Estimates from a network trained on simulations for possibly hypothetical materials (not calculations):

| Formula | Theory | Remark | Tensile modulus [GPa] |
|---|---|---|---|
| melt-quenched amorphous H54Si46 (ρ = 2.001 g/cm³) | ML-r2SCAN+rVV10 | a learned potential made the glass | 65 |
| melt-quenched amorphous (Lu2O3)0.436(Al2O3)0.382(HfO2)0.182 | ML-r2SCAN+rVV10 | a learned potential made the glass | 130 |
| a-Fe74Co17Bi9 (at.%) | ML-r2SCAN | a learned potential made the glass; the modulus is about 15% above a fully relaxed glass's | 117 |
| melt-quenched amorphous Y30Al24H46 (at.%, ρ = 2.020 g/cm³) | ML-r2SCAN+rVV10 | a learned potential made the glass | 75 |
| amorphous C57Si25Ti11Hf7 oxide | ML-r2SCAN+rVV10 | a learned potential made the glass | 48.5 |
| melt-quenched amorphous Zr44Si17H39 (at.%, ρ = 2.476 g/cm³) | ML-r2SCAN+rVV10 | a learned potential made the glass | 139 |
| amorphous Si93Hf5Ta2 oxide | ML-r2SCAN+rVV10 | a learned potential made the glass | 68 |
| melt-quenched amorphous Ti28Ca4Ge68 (at.%) | ML-r2SCAN+rVV10 | a learned potential made the glass | 90 |
| amorphous Se48Si29Ti18Al5 oxide | ML-r2SCAN+rVV10 | a learned potential made the glass | 50.8 |
| amorphous Fe86Hf6B8 | ML-r2SCAN | a learned potential made the glass; the modulus is about 15% above a fully relaxed glass's | 144 |
| a-Co46Ti23B31 (at.%) | ML-r2SCAN | a learned potential made the glass; the modulus is about 15% above a fully relaxed glass's | 207 |
| melt-quenched amorphous Pb43Ag30Sb4Se23 (at.%) | ML-r2SCAN+rVV10 | a learned potential made the glass | 32.7 |
| melt-quenched amorphous Sc50Mg12N4H34 (at.%, ρ = 1.893 g/cm³) | ML-r2SCAN+rVV10 | a learned potential made the glass | 63 |
| melt-quenched amorphous (Al2O3)0.636(HfO2)0.305(Nb2O5)0.059 | ML-r2SCAN+rVV10 | a learned potential made the glass | 155 |
| melt-quenched amorphous As4Sb22Se11S63 (at.%) | ML-r2SCAN+rVV10 | a learned potential made the glass | 16.8 |
| a-Co57Zr16Nb11P16 (at.%) | ML-r2SCAN | a learned potential made the glass; the modulus is about 15% above a fully relaxed glass's | 155 |